{"compound": "Ba₉Ca₃Ge₄O₁₆", "space_group": "#4", "method": "ML-HSE06 hybrid DFT", "predicted E_gap [eV]": 2.96}
{"compound": "ordered Ba₃Sb₁.₅P₀.₅", "space_group": "#14", "method": "ML-HSE06 hybrid DFT", "predicted E_gap [eV]": 1.35}
{"compound": "Cs3Na6PuIrO11", "space_group": "Cmcm", "method": "ML-HSE06 hybrid DFT", "predicted E_gap [eV]": 2.07}
{"compound": "Bi(N3)3", "space_group": "P-1", "method": "ML-HSE06 hybrid DFT", "predicted E_gap [eV]": 3.09}
{"compound": "Rb₂CeNi₃S₆", "space_group": "#69", "method": "ML-HSE06 with spin-orbit coupling", "predicted E_gap [eV]": 1.87}
{"compound": "AlNb₃O₉", "space_group": "#15", "method": "ML-HSE06 hybrid DFT", "predicted E_gap [eV]": 5.14}
{"compound": "BaAu₂NbS₄", "space_group": "#23", "method": "ML-HSE06 with spin-orbit coupling", "predicted E_gap [eV]": 0.25}
{"compound": "KMg2Cd2As3", "space_group": "R-3m", "method": "ML-HSE06 hybrid DFT", "predicted E_gap [eV]": 0.86}
{"compound": "Y₄Ge₃O₁₂", "space_group": "#2", "method": "ML-HSE06 hybrid DFT", "predicted E_gap [eV]": 5.20}
{"compound": "Zn2AuLaS4", "space_group": "I-42m", "method": "ML-DD-RSH-CAM with spin-orbit coupling", "predicted E_gap [eV]": 2.46}
{"compound": "Ba₁₅Pd₃Rh₇S₂₇O₆", "space_group": "#150", "method": "ML-HSE06 hybrid DFT", "predicted E_gap [eV]": 0.07}
{"compound": "SnPdF₆", "space_group": "#148", "method": "ML-HSE06 hybrid DFT", "predicted E_gap [eV]": 4.14}
{"compound": "GePb₃C₈O₂₄", "space_group": "#14", "method": "ML-DD-RSH-CAM", "predicted E_gap [eV]": 5.58}
{"compound": "InBi₄", "space_group": "#12", "method": "ML-HSE06 hybrid DFT", "predicted E_gap [eV]": 0.00}
{"compound": "ZnBe₄Se₅", "space_group": "#82", "method": "ML-HSE06 hybrid DFT", "predicted E_gap [eV]": 3.69}
{"compound": "Sr₃Ca₅Pt₇TiO₂₄", "space_group": "#8", "method": "ML-HSE06 hybrid DFT", "predicted E_gap [eV]": 2.75}
{"compound": "CaLaAlO₄", "space_group": "#107", "method": "ML-HSE06 hybrid DFT", "predicted E_gap [eV]": 4.54}
{"compound": "SrZrNSF", "space_group": "#129", "method": "ML-GW (G₀W₀@HSE06)", "predicted E_gap [eV]": 2.83}
{"compound": "Tl₄Cu₂Rh₃Cl₁₈", "space_group": "#64", "method": "ML-HSE06 hybrid DFT", "predicted E_gap [eV]": 0.09}
{"compound": "ordered Cs₀.₇₅Rb₀.₂₅Au", "space_group": "#229", "method": "ML-GW (G₀W₀@r²SCAN)", "predicted E_gap [eV]": 1.66}
{"compound": "C14H32N6", "space_group": "P-1", "method": "ML-G0W0 with spin-orbit coupling", "predicted E_gap [eV]": 6.80}
{"compound": "TiGa4Pb12O32", "space_group": "P4322", "method": "ML-GW (G₀W₀@HSE06)", "predicted E_gap [eV]": 1.71}
{"compound": "Li₂MgSiTe₄", "space_group": "#7", "method": "ML-HSE06 hybrid DFT", "predicted E_gap [eV]": 2.56}
{"compound": "AgHg₂ScS₄", "space_group": "#121", "method": "ML-DD-RSH-CAM with spin-orbit coupling", "predicted E_gap [eV]": 2.11}